Values estimated by a neural network for materials that may not exist (not calculations).

Q: What does ML-r2SCAN+rVV10 give for amorphous Nb44Ca37Si19 oxide (remark: a learned potential made the glass)?
A: The mass density (ρ) is 3.79 g/cm^3.

Q: What does ML-r²SCAN give for Fe0.68B0.23Al0.09 amorphous alloy (remark: a learned potential made the glass)?
A: The mass density (ρ) is 6.78 g/cm^3.

Q: What does ML-r2SCAN+rVV10 give for a-Sn0.61Al0.24In0.15O1.8 (remark: a learned potential made the glass)?
A: The mass density (ρ) is 6.04 g/cm^3.

Task: estimate the ML-r2SCAN+rVV10 result for a-Te0.6B0.23Ti0.17O1.89 (remark: a learned potential made the glass).
Answer: mass density (ρ) 4.77 g/cm^3

Q: What does ML-r2SCAN+rVV10 give for amorphous Hf47Ta37Na16 oxide (remark: a learned potential made the glass)?
A: The mass density (ρ) is 8.10 g/cm^3.

Q: What does ML-r2SCAN+rVV10 give for a-Al0.38Zr0.24Hf0.21Si0.17O1.81 (remark: a learned potential made the glass)?
A: The mass density (ρ) is 5.10 g/cm^3.

Task: estimate the ML-r²SCAN result for amorphous Fe40B25Cr35 (remark: a learned potential made the glass).
Answer: mass density (ρ) 6.87 g/cm^3

Q: What does ML-r2SCAN+rVV10 give for amorphous silicon tungsten magnesium oxynitride (W/(Si+W+Mg) = 0.21, Mg/(Si+W+Mg) = 0.11, N/(N+O) = 0.26) (remark: a learned potential made the glass)?
A: The mass density (ρ) is 3.88 g/cm^3.